tetragonal VTi4N4(001) slab (P4/n, No. 85) | ML-RPBE | ΔE_N (RPBE): -1.78 eV
orthorhombic MgSiN2(010) slab (Pna21, No. 33) | an ML model of the study of adsorption in HSE06+D4 (starting from r2SCAN+rVV10's structures) | CO adsorption energy (HSE06+D4): -1.09 eV
Ru2GaAs (Fm-3m), (110) surface | ML-r²SCAN | CO adsorption energy (r2SCAN): -2.01 eV
Ca2BN2H (I4/mmm), (105) surface | ML-RPBE | ΔE_C (RPBE): 4.03 eV
orthorhombic UFeKSe3(010) slab (Cmcm, No. 63) | ML-RPBE | RPBE adsorption energy of CO: -0.23 eV
NbIr (I41md), (103) surface | an ML model of the study of adsorption in HSE06 (starting from r2SCAN's structures) | HSE06-calculated hydrogen adsorption energy ΔE_H: -1.00 eV
Pb3Ir4O14 (P21/m), (10-1) surface | ML-RPBE | ΔE_O (RPBE): 2.35 eV
Sr6Ca2Mg (P42/mnm), (101) surface | an ML model of the study of adsorption in HSE06 (starting from r2SCAN's structures) | adsorption energy E_ads of OH calculated with the HSE06 hybrid functional: -2.38 eV
rhombohedral Al2ZrSc4(10-14) slab (R-3m, No. 166) | ML-RPBE | ΔE_O (RPBE): -3.44 eV
monoclinic RuY5(001) slab (C2/m, No. 12) | ML-r²SCAN | OH adsorption energy (r2SCAN): -2.82 eV
hexagonal Ca5Si7(11-21) slab (P-62m, No. 189) | ML-RPBE | ΔE_C (RPBE): 2.63 eV
Al2O3 (R-3c), (10-14) surface | an ML model of the study of adsorption in HSE06+D4 (starting from r2SCAN's structures) | F* adsorption energy ΔE_ads (hybrid DFT, HSE06+D4): 0.74 eV
trigonal AlScZn2S5(11-20) slab (P3m1, No. 156) | an ML model of the study of adsorption in HSE06 (starting from r2SCAN's structures) | adsorption energy E_ads of OH calculated with the HSE06 hybrid functional: 0.33 eV
monoclinic Ag2Rh3Re(001) slab (P2/m, No. 10) | an ML model of the study of adsorption in HSE06+D4 (starting from r2SCAN's structures) | F* adsorption energy ΔE_ads (hybrid DFT, HSE06+D4): 0.41 eV
tetragonal CuRh4Y(110) slab (I4/mmm, No. 139) | ML-RPBE | RPBE adsorption energy of CO: -2.13 eV
Y4SnCSb (Cmcm), (130) surface | ML-RPBE | ΔE_N (RPBE): -1.80 eV
cubic GaLa3Br3(100) slab (Pm-3m, No. 221) | an ML model of the study of adsorption in HSE06+D4 (starting from r2SCAN's structures) | H* adsorption energy ΔE_ads (hybrid DFT, HSE06+D4): -0.34 eV
rhombohedral Cr6Mn3Sc3C4(10-11) slab (R3, No. 146) | ML-RPBE | ΔE_N (RPBE): -1.96 eV
orthorhombic TiMg3O5(100) slab (Pbam, No. 55) | ML-RPBE | ΔE_S (RPBE): 0.55 eV
Hg3TeSe2 (Imm2), (010) surface | an ML model of the study of adsorption in HSE06 (starting from r2SCAN's structures) | HSE06-calculated hydrogen adsorption energy ΔE_H: 0.73 eV
tetragonal Ga2SnZr(111) slab (P4/mmm, No. 123) | ML-r²SCAN | hydrogen adsorption energy calculated with the r²SCAN functional: 0.03 eV
PbMg7Hg4Zn4S16 (I-4), (101) surface | an ML model of the study of adsorption in HSE06 (starting from r2SCAN+rVV10's structures) | adsorption energy E_ads of CO calculated with the HSE06 hybrid functional: -0.51 eV
tetragonal InPd3Y8(001) slab (P4/mmm, No. 123) | ML-r²SCAN | OOH adsorption energy (r2SCAN): 1.41 eV
BeSiSbP (I212121), (001) surface | an ML model of the study of adsorption in HSE06 (starting from r2SCAN+rVV10's structures) | HSE06-calculated hydrogen adsorption energy ΔE_H: -0.47 eV